Machine-learning estimates for real and hypothetical materials (not calculations).

Compound & Theory & Remark & n-type Schottky barrier [eV] \\
\hline
single-layer WSe$_2$/Ru(0001) & ML-r2SCAN+rVV10 with HSE06 band edges & this method failed a lab check & 0.8 \\
single-layer MoS$_2$/Bi(0001) & ML-r2SCAN+rVV10 with HSE06 band edges & this method failed a lab check & 0.2 \\
single-layer GeS/Ag(100) & ML-r2SCAN+rVV10 with HSE06 band edges & this method failed a lab check & 0.8 \\
single-layer MoTe$_2$/Ni(110) & ML-r2SCAN+rVV10 with HSE06 band edges & this method failed a lab check & 0.7 \\
monolayer Bi2Te3 on Td-MoTe2 & ML-r2SCAN+rVV10 with HSE06 band edges & this method failed a lab check & -0.2 \\
single-layer GaS/CuZn(110) & ML-r2SCAN+rVV10 with HSE06 band edges & this method failed a lab check & 0.9 \\
single-layer PbI$_2$/Ir(110) & ML-r2SCAN+rVV10 with HSE06 band edges & this method failed a lab check & 0.6 \\
monolayer WSSe (S side down) on Pd(110) & ML-r2SCAN+rVV10 with HSE06 band edges & this method failed a lab check & 0.9 \\
single-layer SnS$_2$/HfN(100) & ML-r2SCAN+rVV10 with HSE06 band edges & this method failed a lab check & 0.2 \\
single-layer Sb$_2$Te$_3$/Ru(10$\bar{1}$0) & ML-r2SCAN+rVV10 with HSE06 band edges & this method failed a lab check & -0.1 \\
single-layer Bi$_2$Te$_3$/Pd(110) & ML-r2SCAN+rVV10 with HSE06 band edges & this method failed a lab check & -0.3 \\
single-layer SnS$_2$/PtTe$_2$ & ML-r2SCAN+rVV10 with HSE06 band edges & this method failed a lab check & 0.2 \\
single-layer PbI$_2$/NiSi$_2$(110) & ML-r2SCAN+rVV10 with HSE06 band edges & this method failed a lab check & 0.3 \\
single-layer BiOCl/Mg(10$\bar{1}$0) & ML-r2SCAN+rVV10 with HSE06 band edges & this method failed a lab check & -0.5 \\
single-layer PtTe$_2$/VS$_2$ & ML-r2SCAN+rVV10 with HSE06 band edges & this method failed a lab check & 0.9 \\
single-layer SnSe/Sn(100) & ML-r2SCAN+rVV10 with HSE06 band edges & this method failed a lab check & 0.7 \\